Estimates, from a fitted model

Table. ML-estimated Young's modulus [GPa].
CoC₂ | 310
CeB₁.₅₅Cu₄.₆₅ | 140
Sr2C2Br3 (P63/mmc) | 30
Mn0.56Rh0.44 | 210
sodium hexafluorogallate | 63
Ba₀.₄₂Ni₄Sb₃.₈₄Sn₈.₁₆ | 100
BHo₂NbO₇ | 190
InN₀.₅₈₂As₀.₃₈₈ | 90
ZrC0.873Si0.097 | 360
MgNbO₂ | 310
TaZnTe₃ | 44
Fe₃.₀₂Ge₀.₉₈N₀.₈₆ | 220
BaH₆W₆N₄ | 170
Sr0.75Ca0.25Gd2Al2O7 | 260
ZnFe2 | 160
Mn₀.₄₈₃₃Al₀.₀₂₆₇Ga₀.₃₀₆₆Si₀.₄₈₃₃ | 180
Gd0.91Hf0.09N | 250
AlHf₆SiC₄ | 300
Hf₃Si₀.₅Ge₀.₅C₂ | 300
Cd₂Ta | 140
NbGa2 (P6/mmm) | 210
Cd₀.₉Sb₀.₁O | 110
Na₇SmSi₆S₁₇ | 35
SrO₃ | 80